Learned estimates of DFT results

3C-SiC(110)–VPd3 interface by ML-r2SCAN with HSE06 band edges (remark: this method failed a lab check) => electron injection barrier 0.63 eV
F-terminated diamond(111)–ZrC interface by ML-r2SCAN with HSE06 band edges (remark: this method failed a lab check) => electron injection barrier 1.43 eV
InGaP2(001)–Y5Ge3 interface by ML-r2SCAN with HSE06 band edges (remark: this method failed a lab check) => electron injection barrier 0.56 eV
HfMo2 on 6H-SiC(000-1) by ML-r2SCAN with HSE06 band edges (remark: this method failed a lab check) => electron injection barrier 1.36 eV
GaAs(110)–Hf5Ge3 interface by ML-r2SCAN with HSE06 band edges (remark: this method failed a lab check) => electron injection barrier 0.49 eV
3C-SiC(100)–YGa2 interface by ML-r2SCAN with HSE06 band edges (remark: this method failed a lab check) => electron injection barrier 0.49 eV
YIr2 on AlN(0001) by ML-r2SCAN with HSE06 band edges (remark: this method failed a lab check) => electron injection barrier 3.09 eV
ZnO(10-10)–Mo3S4 interface by ML-r2SCAN with HSE06 band edges (remark: this method failed a lab check) => electron injection barrier 0.34 eV
SiGe(100)–YGa2 interface by ML-r2SCAN with HSE06 band edges (remark: this method failed a lab check) => electron injection barrier 0.38 eV
6H-SiC(000-1)–YIr interface by ML-r2SCAN with HSE06 band edges (remark: this method failed a lab check) => electron injection barrier 1.57 eV
CdZnTe2(001)–Pd3B interface by ML-r2SCAN with HSE06 band edges (remark: this method failed a lab check) => electron injection barrier 0.75 eV
AlN(000-1)–Zr3Ir interface by ML-r2SCAN with HSE06 band edges (remark: this method failed a lab check) => electron injection barrier 1.54 eV
GaN(000-1)–Pd2Ga interface by ML-r2SCAN with HSE06 band edges (remark: this method failed a lab check) => electron injection barrier 2.08 eV
HfZn2 on CdS(000-1) by ML-r2SCAN with HSE06 band edges (remark: this method failed a lab check) => electron injection barrier 0.43 eV
4H-SiC(000-1)–Pt2Si interface by ML-r2SCAN with HSE06 band edges (remark: this method failed a lab check) => electron injection barrier 1.18 eV
α-Ga2O3(11-20)–ErH2 interface by ML-r2SCAN with HSE06 band edges (remark: this method failed a lab check; 4f levels left out) => electron injection barrier 0.25 eV
LaPd5 on Ge(001) by ML-r2SCAN with HSE06 band edges (remark: this method failed a lab check) => electron injection barrier 0.58 eV
Si(100)–Hf5Si3 interface, with interfacial Sr by ML-r2SCAN with HSE06 band edges (remark: this method failed a lab check) => electron injection barrier 0.23 eV
ScB12 on AlSb(001) by ML-r2SCAN with HSE06 band edges (remark: this method failed a lab check) => electron injection barrier 0.84 eV
c-BN(110)–TaB interface by ML-r2SCAN with HSE06 band edges (remark: this method failed a lab check) => electron injection barrier 3.15 eV
CaAl2 on Ga2AsP(110) by ML-r2SCAN with HSE06 band edges (remark: this method failed a lab check) => electron injection barrier 0.95 eV
diamond(111)–HfB2 interface by ML-r2SCAN with HSE06 band edges (remark: this method failed a lab check) => electron injection barrier 4.35 eV
4H-SiC(000-1)–NbRh3 interface by ML-r2SCAN with HSE06 band edges (remark: this method failed a lab check) => electron injection barrier 1.18 eV
AlN(0001)–HfNi2Si2 interface by ML-r2SCAN with HSE06 band edges (remark: this method failed a lab check) => electron injection barrier 2.41 eV